Estimated by a model fitted to DFT

formula	functional	remark	work of separation [J/m2]
Fm-3m NiSi2(111) on Fm-3m NdTe(100)	ML-predicted r2SCAN+rVV10	-	1.6
interface between Be(0001) and LiGaO₂(010)	ML-predicted r2SCAN+rVV10	this method failed a lab check: a work of adhesion's change between two substrates	1.6
film of TiB₂(0001) on CdAs₂(100)	ML-predicted r2SCAN+rVV10	this method failed a lab check: work of separation	3.4
film of PbTe(110) on OsAl₂(001)	ML-predicted r2SCAN+rVV10	-	1.3